Neural-network predictions for materials that may not exist (not calculations).

formula; symmetry; functional; position of the lowest plasmon resonance [eV]
ordered ZrCu2Ga0.5Al0.5; P-3m1; ML-r2SCAN meta-GGA; 14.8
PdLa2P; P21/m; ML-r2SCAN meta-GGA; 12.1
CaPtAl2Au; I4mm; ML-r2SCAN meta-GGA; 12.8
RuIr7Ag4ScMg3; P4/nmm; ML-r2SCAN meta-GGA; 16.1